Neural-network predictions for known or invented materials:

PtSi64 (space group R-3m), K_i center | an ML model of the study of a defect (r²SCAN, against HSE06's band edges) (remark: further charges may be stable) | energy of formation of the defect with the Fermi energy at the gap centre, in the growth limit that favours it: 4.4 eV
Ca3Y2Te6 (space group I4/mmm), C_i center | an ML model of the study of a defect (r²SCAN, against HSE06's band edges) (remark: further charges may be stable) | energy of formation of the defect with the Fermi energy at the gap centre, in the growth limit that favours it: 3.8 eV
Li3Mg24Zn8Al3HfO40 (space group P3), V_Mg center, in the growth that favours it most | ML-r²SCAN with HSE06 band edges (remark: further charges may be stable) | defect formation energy at mid-gap: 0.6 eV
BiIn3S4 (space group Cc), interstitial Cu | an ML model of the study of a defect (r²SCAN+rVV10, against HSE06's band edges) (remark: further charges may be stable) | energy of formation of the defect with the Fermi energy at the gap centre, in the growth limit that favours it: 0.0 eV